Approximate values from a learned model

Si3Ge(110) [diamond structure (100)]/Si(111) interface, fit 2 by ML-r²SCAN+rVV10 (remark: this method failed a lab check) → work of separation 2.62 J/m²
R-3c IrF3(10-14) on P42/m La2Pd2O5(100) by ML-r²SCAN+rVV10 (remark: this method failed a lab check) → work of separation 2.47 J/m²
cubic ZrO2(110)/YOF(0001) interface by ML-r²SCAN+rVV10 (remark: this method failed a lab check) → work of separation 1.19 J/m²
ZrN(100)/Ir(100) interface by ML-r²SCAN+rVV10 (remark: this method failed a lab check) → work of separation 3.96 J/m²
Pm-3m RbAu(100) on C2/c Cu6Sn5(001) by ML-r²SCAN+rVV10 (remark: this method failed a lab check) → work of separation 1.34 J/m²
SiS2(100)/Ba2PCl(01-12) interface by ML-r²SCAN+rVV10 (remark: this method failed a lab check) → work of separation 0.20 J/m²
Fm-3m Ca(100) on C2/m Al2O3(100) by ML-r²SCAN+rVV10 (remark: this method failed a lab check) → work of separation 0.49 J/m²
GaSb(111)A/YPd3(111) interface by ML-r²SCAN+rVV10 (remark: this method failed a lab check) → work of separation 2.19 J/m²
TiO2(101) [I4_1/amd]/YI3(0001) interface by ML-r²SCAN+rVV10 (remark: this method failed a lab check) → work of separation 0.22 J/m²
MgAu(111)/CdTe(111)A interface, fit 2 by ML-r²SCAN+rVV10 (remark: this method failed a lab check) → work of separation 1.06 J/m²
HfTe3(10-1)/Cu2O(110) interface by ML-r²SCAN+rVV10 (remark: this method failed a lab check) → work of separation 0.93 J/m²
GaAs(110)/CuBSe2(110) interface by ML-r²SCAN+rVV10 (remark: this method failed a lab check) → work of separation 0.80 J/m²
Hf3AlN(001)/AlGa3N4(010) [wurtzite (11-20)] interface by ML-r²SCAN+rVV10 (remark: this method failed a lab check) → work of separation 2.59 J/m²
hexagonal BN(0001)/GaSb(110) interface, fit 3 by ML-r²SCAN+rVV10 (remark: this method failed a lab check) → work of separation 0.25 J/m²
P63mc ZnO(10-10) on I-42m Cu2ZnGeS4(001) by ML-r²SCAN+rVV10 (remark: this method failed a lab check) → work of separation 1.04 J/m²
β-Co(100)/Tm2O2S(0001) interface by ML-r²SCAN+rVV10 (remark: this method failed a lab check) → work of separation 1.40 J/m²